A fitted model's guesses for real and hypothetical materials (not calculations).

ML-r²SCAN predicts that melt-quenched amorphous 82.4SiO2-17.6Al2O3 (mol%) (remark: a learned potential made the glass) has a formation energy per atom (ΔEf) of -2.95 eV/atom.